MnInTiSe$_{3}$ (122) (No. 2)
functional: ML-DFT-r2SCAN
ionization energy: 4.7 eV

CoGaAlS$_{4}$ (2-1-12) (No. 157)
functional: ML-DFT-r2SCAN
ionization energy: 5.6 eV

SnSe (100) (No. 198)
functional: ML-r²SCAN+rVV10
ionization energy: 4.9 eV

NaNbO$_{2}$ (0001) (No. 194)
functional: ML-DFT-r2SCAN
ionization energy: 2.6 eV

NaIO$_{3}$ (110) (No. 62)
functional: ML-DFT-r2SCAN
ionization energy: 6.7 eV

NaZn$_{2}$AlSe$_{4}$ (100) (No. 31)
functional: ML-DFT-r2SCAN
ionization energy: 5.9 eV

Cs$_{2}$LiAsNb$_{2}$O$_{6}$ (0001) (No. 156)
functional: ML-DFT-r2SCAN
ionization energy: 2.3 eV

Mg$_{7}$Be$_{8}$InS$_{16}$ (001) (No. 81)
functional: ML-DFT-r2SCAN
ionization energy: 4.8 eV

CsYSe$_{2}$ (0001) (No. 166)
functional: ML-DFT-r2SCAN
ionization energy: 1.7 eV

ScSeS (011) (No. 2)
functional: ML-r²SCAN+rVV10
ionization energy: 6.1 eV

MgSiAs$_{2}$ (110) (No. 122)
functional: ML-DFT-r2SCAN
ionization energy: 5.5 eV

CdPtMo3O8 (P63mc), (10-10) surface
functional: ML-r²SCAN+U
ionization energy: 5.1 eV

Rh$_{4}$Ga$_{2}$O$_{9}$ (010) (No. 63)
functional: ML-DFT-r2SCAN
ionization energy: 5.5 eV

HfSiTe$_{4}$ (100) (No. 36)
functional: ML-DFT-r2SCAN
ionization energy: 4.9 eV

Sn$_{2}$PoS$_{6}$ (10-13) (No. 162)
functional: ML-r²SCAN+rVV10
ionization energy: 6.3 eV

HgPuV$_{2}$O$_{8}$ (31-2) (No. 12)
functional: ML-r²SCAN+D4
ionization energy: 7.2 eV

Ca$_{3}$OsSN$_{2}$ (10-10) (No. 176)
functional: ML-DFT-r2SCAN
ionization energy: 3.0 eV

Cs$_{3}$Y$_{2}$Ho$_{3}$Zn$_{3}$Te$_{12}$ (010) (No. 63)
functional: ML-r²SCAN+rVV10
remark: 4f levels left out
ionization energy: 2.6 eV

Al$_{2}$Cu$_{2}$GeO$_{6}$ (130) (No. 43)
functional: ML-DFT-r2SCAN
ionization energy: 5.1 eV

Pd(PO$_{4}$)(OH) (No. 11), (10-2) slab
functional: ML-DFT-r2SCAN
ionization energy: 7.7 eV

Y3Zr(PO4)4 (P1), (001) surface
functional: ML-r²SCAN+rVV10
ionization energy: 4.1 eV

SrPb(BO$_{3}$)$_{2}$ (10-14) (No. 148)
functional: ML-DFT-r2SCAN
ionization energy: 6.3 eV

C14H28N2O8 (P-1), (101) surface
functional: ML-r²SCAN+rVV10
ionization energy: 5.9 eV

Al$_{2}$Sb$_{2}$O(AsO$_{4}$)$_{2}$ (10-1) (No. 14)
functional: ML-DFT-r2SCAN
ionization energy: 6.0 eV

BaCu$_{14}$O$_{8}$ (010) (No. 22)
functional: ML-r²SCAN+U+rVV10
ionization energy: 4.9 eV

Sc$_{2}$TeSe$_{2}$ (011) (No. 71)
functional: ML-DFT-r2SCAN
ionization energy: 5.8 eV

CuNb2O6 (P21/c), (100) surface
functional: ML-DFT-r2SCAN
ionization energy: 7.2 eV

LiYS$_{2}$ (11-1) (No. 2)
functional: ML-DFT-r2SCAN
ionization energy: 5.6 eV

Th$_{3}$NpN$_{6}$ (11-26) (No. 148)
functional: ML-DFT-r2SCAN
ionization energy: 3.0 eV

BaNbO$_{2}$(AsO$_{4}$) (No. 12), (102) slab
functional: ML-DFT-r2SCAN
ionization energy: 7.0 eV

Be$_{3}$Se$_{2}$S (100) (No. 36)
functional: ML-r²SCAN+rVV10
ionization energy: 6.6 eV

LaNa2O4 (C2/m), (131) surface
functional: ML-DFT-r2SCAN
ionization energy: 4.1 eV